Estimates, from a fitted model

For each compound: ML-estimated band gap [electron-volts]; ML-estimated volume per atom [Å³]; ML-estimated Debye θ [K]
Nb₀.₀₄Ag₂Bi₀.₉₆O₃, 1.44 15.24 198
Ce₀.₀₅Yb₀.₉₅Se, 1.33 25.8 238
Gd₂MgSe₄, 2.48 27.6 213
HfCuN₂, 1.54 11.70 399
RhBr₂.₂₅I₀.₇₅, 1.40 27.8 144
KYTe₂, 2.44 35.0 200
BaV₂MnO₈, 1.51 13.94 360
Na₂Sn₂Hg₃Se₈, 1.81 28.7 137